## β-AlIn0.25Ga0.75O3/β-Ga2O3 on β-Ga2O3(−201)
an ML model of a dielectric-dependent hybrid with spin–orbit coupling results
remark: this method failed a lab check
conduction band offset ΔEc (positive if lower in β-AlIn₀.₂₅Ga₀.₇₅O₃): -0.6 eV

## ordered Zr₀.₅Ti₀.₅Nb [#99]
ML-r²SCAN results
compression modulus: 121 GPa

## Rb₃MoN₃ [#63], (0 1 0) slab
ML-r²SCAN results
ionization energy: 1.8 eV

## GaAs₀.₆₈₇₅Sb₀.₃₁₂₅/Al₀.₈₇₅Ga₀.₁₂₅As heterostructure on a (110) GaAs substrate
ML-HSE06 with spin–orbit coupling results
remark: this method failed a lab check
conduction band offset ΔEc (positive if lower in GaAs₀.₆₈₇₅Sb₀.₃₁₂₅): 0.1 eV

## MgSr5O6 [Pmn21]
ML-HSE results
estimated Eg: 4.6 eV

## NiFe₂O(BO₃)₂ [#155]
ML-r2SCAN+U and HSE06 results
static dielectric constant ε0: 8

## PbZr0.75Sn0.25O3/Ba0.5Sr0.5HfO3 on KNbO3(001)
an ML model of a dielectric-dependent hybrid with spin–orbit coupling results
remark: this method failed a lab check
valence band offset ΔEv (positive if lower in Ba₀.₅Sr₀.₅HfO₃): 1.1 eV

## GaSb/Cd0.0625Mg0.9375S on InP(001)
ML-HSE06 with spin–orbit coupling results
remark: this method failed a lab check
valence band offset ΔEv (positive if lower in Cd₀.₀₆₂₅Mg₀.₉₃₇₅S): 2.5 eV

## amorphous Ga₂O₃–MgO (57.5 mol% Ga₂O₃, 42.5 mol% MgO)
ML-HSE results
remark: a learned potential made the glass
estimated band gap including tail states: 4.2 eV

## Li₂AgI₂BrCl₆ [#166]
ML-r2SCAN+rVV10 results
estimated Eg: 1.2 eV

## C10H10I4MnN2 [C2/c]
ML-r2SCAN+rVV10 results
compression modulus: 14 GPa

## U₄ZrB₆ [#65], (1 1 1) slab
ML-r²SCAN results
work function: 3.0 eV

## ZrSi₂(021) [Cmcm]/SrTiO₃(110) [Pm-3m]
ML-r2SCAN+rVV10 results
remark: this method failed a lab check
ideal work of separation: 1.3 J/m^2

## LaInO₃(100) with a Mo(110) overlayer
ML-r2SCAN+rVV10 with HSE06 band edges results
n-type Schottky barrier height: 0.8 eV

## Nb₇V₆Zr₂Au₄Hg₂As₇ [#38], (0 0 1) slab
an ML model of the study of adsorption in HSE06+D4 (starting from r2SCAN+rVV10's structures) results
adsorption energy ΔE_O calculated with HSE06+D4: 2.0 eV

## a-BSmO₃/InAs
ML-r2SCAN with hybrid band edges results
remark: a learned potential made the glass; this method failed a lab check; 4f levels left out
electron injection barrier: 4.0 eV

## MgGa₂SiN₄ [#31]
ML-r²SCAN results
isotopically pure average lattice thermal conductivity at 300 K (r2SCAN, BTE): 85 W/m-K

## Fm-3m Co2MnAl(100) on I4/mmm TaNi2(110)
ML-r2SCAN+rVV10 results
remark: this method failed a lab check
ideal work of separation: 4.9 J/m^2

## Mg₂CdTeSe₂ [#36]
ML-r2SCAN+rVV10 results
compression modulus: 47 GPa

## indium in cobalt at 600 K
ML-r²SCAN results
GB segregation free energy: -0.7 eV

## CaMgGa₁₂SiPd₆ [#123], (1 0 3) slab
ML-RPBE results
ΔE_O (RPBE): -0.8 eV

## RhAsTe [#198], (1 1 0) slab
ML-r²SCAN results
ionization energy: 5.0 eV

## MgCrF₆ [#148], F vacancy diffusion, ion charge: -1, path: the easiest
ML-HSE06 on a learned potential's paths results
diffusion barrier: 0.5 eV

## AlZr on top of a-Al₂O₃
ML-r²SCAN results
remark: a learned potential made the glass
rigid work of separation: 2.1 J/m^2